ML-DD-RSH-CAM predicts that I on O's site in La2ZnPtO6 (P21/c) (remark: further charges may be stable) has a transition level above valence band (+1/0) of 2.82 eV.